Estimates, from a fitted model

Columns: ML-estimated melting point [kelvin]; ML-estimated Debye temperature θ_D [kelvins]; ML-estimated bulk modulus [gigapascals]
Hf3Sn2: 2200 250 120
Hf0.75Zr0.25ClO0.43: 1500 260 62
Y0.45Cu0.0195Ag0.6305I2: 820 110 15